Estimated by a model fitted to DFT

tantalum nitride (112̄0) [P6̄m2] on lanthanum monoselenide (100) [Fm3̄m] was studied in ML-r2SCAN+rVV10, where its ideal work of separation equals 2.11 J/m^2. Fm-3m PaN(100) on P63/mmc MgMoN2(0001) was studied in ML-r2SCAN+rVV10 (remark: this method failed a lab check: work of separation), where its ideal work of separation equals 1.38 J/m^2. Within ML-r2SCAN+rVV10, lithium phosphide (101̄0) [P6₃/mmc] on AgYTe₂(101) [P4̄2₁m] is found to have an ideal work of separation of 0.45 J/m^2. Within ML-r2SCAN+rVV10, RbSmO₂(101̄4) [R3̄m] on bismuth ferrite (112̄0) [R3c] is found to have an ideal work of separation of 1.33 J/m^2. Within ML-r2SCAN+rVV10, erbium(0001) [P6₃/mmc] on rubidium sulfide (111) [Fm3̄m] (remark: this method failed a lab check: work of separation) is found to have an ideal work of separation of 0.45 J/m^2. Ru₅Si₃(100) [Pbam] on ZrPtGe(101) [Pnma] was studied in ML-r2SCAN+rVV10, where its ideal work of separation equals 4.78 J/m^2. P63/mmc WS2(0001) on R-3c NdAlO3(10-11) was studied in ML-r2SCAN+rVV10, where its ideal work of separation equals 0.39 J/m^2. zinc thioaluminate (100) [Fd3̄m] on strontium oxide (100) [Fm3̄m] was studied in ML-r2SCAN+rVV10, where its ideal work of separation equals 0.75 J/m^2.